Estimated by a model fitted to DFT

{"formula": "ZnS(111)A (F-43m)/NaYS2(0001) (R-3m) interface", "xc": "estimated r2SCAN+rVV10", "work of separation [J m-2]": 0.78}
{"formula": "W(110) (Im-3m)/Cs2Se3(010) (Cmc21) interface", "xc": "estimated r2SCAN+rVV10", "remark": "this method failed a lab check: work of separation", "work of separation [J m-2]": 1.89}
{"formula": "F-43m BeS(111)B on P63mc PbI2(0001)", "xc": "estimated r2SCAN+rVV10", "work of separation [J m-2]": 0.25}
{"formula": "ZrH2(101) (I4/mmm)/ErSb(100) (Fm-3m) interface", "xc": "estimated r2SCAN+rVV10", "work of separation [J m-2]": 1.49}
{"formula": "IrF3(10-11) (R-3c)/SrSi6N8(100) (Imm2) interface", "xc": "estimated r2SCAN+rVV10", "work of separation [J m-2]": 2.8}
{"formula": "Pb(001) coating on Ta-terminated tungsten carbide-structured TaN(0001)", "xc": "estimated r2SCAN+rVV10", "remark": "this method has passed no lab check, and failed one on pairs that react", "work of separation [J m-2]": 2.68}
{"formula": "Ti2GaC(10-10) (P63/mmc)/Bi(01-12) (R-3m) interface", "xc": "estimated r2SCAN+rVV10", "work of separation [J m-2]": 1.41}
{"formula": "Ta3Al2C(110) (P4132)/HfS3(001) (P21/m) interface", "xc": "estimated r2SCAN+rVV10", "remark": "this method failed a lab check: work of separation", "work of separation [J m-2]": 2.22}
{"formula": "W(110) (Im-3m)/Ti2C(110) (Fd-3m) interface", "xc": "estimated r2SCAN+rVV10", "work of separation [J m-2]": 4.31}
{"formula": "Ta2B(001) (I4/mcm)/WS2(0001) (P63/mmc) interface", "xc": "estimated r2SCAN+rVV10", "remark": "this method failed a lab check: work of separation", "work of separation [J m-2]": 1.36}
{"formula": "Pt3Ge2(001) (Pnma)/Ti5Si3(0001) (P63/mcm) interface", "xc": "estimated r2SCAN+rVV10", "work of separation [J m-2]": 3.59}
{"formula": "V2AlC(0001) (P63/mmc)/GaSb(111)B (F-43m) interface", "xc": "estimated r2SCAN+rVV10", "remark": "this method failed a lab check: work of separation", "work of separation [J m-2]": 3.43}
{"formula": "TmAu(111) (Pm-3m)/C(0001) (P63/mmc) interface", "xc": "estimated r2SCAN+rVV10", "work of separation [J m-2]": 1.14}
{"formula": "Pbcn V2C(110) on Fm-3m Cs2PtCl6(100)", "xc": "estimated r2SCAN+rVV10", "remark": "this method failed a lab check: work of separation", "work of separation [J m-2]": 0.72}
{"formula": "Al(100) (Fm-3m)/LaGa2(10-11) (P6/mmm) interface", "xc": "estimated r2SCAN+rVV10", "work of separation [J m-2]": 1.97}
{"formula": "LuMg(110) (Pm-3m)/TaB2(10-12) (P6/mmm) interface", "xc": "estimated r2SCAN+rVV10", "work of separation [J m-2]": 3.88}